Surrogate-model predictions

{"formula": "4H-SiC", "case": "nitrogen–molybdenum defect pair (N_i–Mo_C)", "xc": "ML-predicted hybrid DFT (HSE06)", "binding energy of the complex (energy released on pairing) for Mo_C• + N_i× → (Mo_C–N_i)• [eV]": 1.64}
{"formula": "B3 AlAs", "case": "vacancy–zirconium defect pair (V_Al–Zr_Al)", "xc": "ML-hybrid DFT (HSE06)", "binding energy of the complex (energy released on pairing) for Zr_Al• + V_Al′ → (Zr_Al–V_Al)× [eV]": 0.79}
{"formula": "zincblende GaSb", "case": "chlorine–calcium defect pair (Cl_Sb–Ca_Ga)", "xc": "ML-predicted hybrid DFT (HSE06)", "binding energy of the complex (energy released on pairing) for n-type limit, E_F = E_c [eV]": 0.91}
{"formula": "bixbyite In2O3", "sg": "Ia-3", "case": "Be on In's site next to Zr on In's site", "xc": "ML-estimated hybrid DFT (HSE06)", "binding energy of the complex (energy released on pairing) for neutral defects [eV]": 1.99}
{"formula": "h-BN", "case": "lanthanum–beryllium defect pair (La_B–Be_B)", "xc": "ML-estimated hybrid DFT (HSE06)", "binding energy of the complex (energy released on pairing) for p-type limit, E_F = E_v [eV]": 1.84}
{"formula": "sphalerite-type CdTe", "case": "potassium–lithium defect pair (K_i–Li_Cd)", "xc": "estimated hybrid DFT (HSE06)", "binding energy of the complex (energy released on pairing) for Li_Cd′ + K_i• → (Li_Cd–K_i)× [eV]": 0.46}
{"formula": "HfO2", "sg": "Pca21", "case": "La on Hf's site next to interstitial Mn", "xc": "estimated hybrid DFT (HSE06)", "binding energy of the complex (energy released on pairing) for La_Hf′ + Mn_i′ → (La_Hf–Mn_i)′′ [eV]": 0.17}
{"formula": "beta-Si3N4", "sg": "P63/m", "case": "C on Si's site next to In on Si's site", "xc": "estimated hybrid DFT (HSE06)", "binding energy of the complex (energy released on pairing) for C_Si′′ + In_Si′ → (C_Si–In_Si)′′′ [eV]": -0.3}
{"formula": "ZrSiO4", "sg": "I41/amd", "case": "Fe on Zr's site next to Y on Si's site", "xc": "surrogate hybrid DFT (HSE06)", "binding energy of the complex (energy released on pairing) for E_F = E_v + E_g/2 [eV]": 0.13}
{"formula": "zinc-blende GaAs", "sg": "F-43m", "case": "Te on As's site next to interstitial Ga", "xc": "ML-hybrid DFT (HSE06)", "binding energy of the complex (energy released on pairing) for Te_As• + Ga_i• + 2 e⁻ → (Te_As–Ga_i)× [eV]": -0.03}
{"formula": "hexagonal GaN", "case": "copper–manganese defect pair (Cu_i–Mn_Ga)", "xc": "surrogate hybrid DFT (HSE06)", "binding energy of the complex (energy released on pairing) for Mn_Ga• + Cu_i• → (Mn_Ga–Cu_i)•• [eV]": 0.38}
{"formula": "zincblende Si0.5Ge0.5", "case": "carbon–magnesium defect pair (C_i–Mg_Ge), ordered alloy phase", "xc": "ML-hybrid DFT (HSE06)", "binding energy of the complex (energy released on pairing) for Mg_Ge× + C_i• → (Mg_Ge–C_i)• [eV]": 1.71}
{"formula": "diamond (C)", "case": "sodium–tellurium defect pair (Na_i–Te_C)", "xc": "ML-hybrid DFT (HSE06)", "binding energy of the complex (energy released on pairing) for n-type limit, E_F = E_c [eV]": 1.83}
{"formula": "diamond-cubic Ge", "sg": "Fd-3m", "case": "zinc–tin defect pair (Zn_Ge–Sn_Ge)", "xc": "ML-estimated hybrid DFT (HSE06)", "binding energy of the complex (energy released on pairing) for Sn_Ge× + Zn_Ge′′ → (Sn_Ge–Zn_Ge)′′ [eV]": -0.08}
{"formula": "tetragonal SrTiO3", "sg": "I4/mcm", "case": "S on O's site next to interstitial Ti", "xc": "surrogate hybrid DFT (HSE06)", "binding energy of the complex (energy released on pairing) for neutral defects [eV]": 0.11}
{"formula": "theta-Al2O3", "sg": "C2/m", "case": "C on O's site next to Mg on Al's site", "xc": "surrogate hybrid DFT (HSE06)", "binding energy of the complex (energy released on pairing) for p-type limit, E_F = E_v [eV]": 3.17}